Estimates from a network trained on simulations for known or invented materials.

Crystal; Functional; Remark; Work of separation (WoS) [J/m²]
barium(110)/rhodium silicide (110) (FeSi structure) interface; ML-r2SCAN+rVV10; this method failed a lab check; 2.12
iridium(111)/rhodium silicide (001) (FeSi structure) interface; ML-r2SCAN+rVV10; this method failed a lab check; 3.99